ML-r2SCAN+rVV10 gives the Ba6I5N2Cl (100) surface in Fm-3m (from the bulk band edges) a valence band maximum below the vacuum level of 3.77 eV.
ML-r2SCAN+rVV10 with HSE06 band edges gives the Td-MoTe2/monolayer WSi2N4 contact (remark: this method failed a lab check) a ΦBn of 1.68 eV.
ML-r²SCAN gives amorphous yttrium phosphorus niobium zirconium oxide (Y0.41P0.32Nb0.21Zr0.06O2.06) (remark: a learned potential made the glass) a static dielectric constant of 13.9.
ML-r²SCAN gives the La2Mg3Zn2 (20-1) surface in C2/m a vacuum work function of 2.97 eV.
ML-r2SCAN on a learned potential's paths predicts that Sb migration by the interstitial mechanism in PbSbO(PO4) in P-1 (charge: 2, path: the easiest) has an activation energy for migration of 0.50 eV.
ML-r²SCAN gives Co-B-C metallic glass (17 at.% B and 4 at.% C, balance Co) (remark: a learned potential made the glass) a mass density (ρ) of 8.36 g/cm³.
ML-r²SCAN predicts that the (010) surface of MgBeAs4 in Pc has a surface energy of 0.62 J/m².
ML-DD-RSH-CAM predicts that a lithium interstitial in SrMg2O3 in C2/m (remark: further charges may be stable) has a (+1/0) thermodynamic transition level above the valence band edge of 6.46 eV.
ML-r2SCAN+rVV10 predicts that the Sn(101)/monolayer Bi2Te3 contact has a work of separation without relaxation of 0.41 J/m².
ML-r²SCAN gives the (010) surface of Ti6MnPtC3 in Pbam a surface energy of 2.31 J/m².
ML-r²SCAN predicts that the a-SiO2/a-HfO2 heterostructure with a ternary oxide interlayer of 75 cation% C and 25 cation% Al (remark: a learned potential made the glass; this method failed a lab check; the HfO2 is largely crystalline) has a ΔVt of -0.359 V.
ML-r²SCAN predicts that Mg2BN2F in R-3m has a high-frequency dielectric constant of 2.93.
ML-r2SCAN and HSE06 gives Y3FeInTe7 in P63 a high-frequency dielectric constant of 9.0.
ML-r2SCAN+rVV10 predicts that a-Ti-C-H-N (32 at.% C, 15 at.% H and 12 at.% N, balance Ti, 2.603 g/cc) (remark: a learned potential made the glass) has a Young's modulus of 256 GPa.
ML-r²SCAN gives Nb2MoZn2 in P4/mbm a modulus of elasticity in shear of 93 GPa.
ML-HSE predicts that Se on Os's site in OsSbSe in P21/c (remark: further charges may be stable) has a (+1/0) thermodynamic transition level above the valence band edge of 0.67 eV.
ML-r²SCAN gives Ta with Bi in solid solution (650 K) a grain boundary segregation free energy of -0.73 eV.
ML-r²SCAN gives the HfO2/Ti3Ir interface, with 2 interfacial O atoms per nm² (remark: a learned potential made the glass; this method failed a lab check) an effective gate work function φm,eff of 3.62 eV.
ML-r2SCAN+rVV10 with HSE06 band edges predicts that the Ti3C2Cl2/monolayer SnS2 contact (remark: this method failed a lab check) has a ΦBn of 0.25 eV.
ML-r2SCAN+rVV10 predicts that amorphous hafnium lutetium silicon oxide (Hf0.49Lu0.28Si0.23O1.86) (remark: a learned potential made the glass) has a per-atom formation energy of -3.55 eV atom⁻¹.
ML-r²SCAN gives Y3Rh2Sn in P4/mmm a compression modulus of 90 GPa.
ML-r2SCAN with HSE06's shift gives a-In-As-Se (20 at.% As and 18 at.% Se, balance In) (remark: a learned potential made the glass; this method failed a lab check) an estimated Tauc gap energy ET of 0.40 eV.
ML-r2SCAN+rVV10 predicts that Hf(0001) bonded to C49-type TiSi2(111) (remark: this method failed a lab check) has a work of separation (WoS) of 3.85 J/m².
ML-r²SCAN gives Pd4NiCu3 in Pmma a free-carrier plasma frequency of 4.39 eV.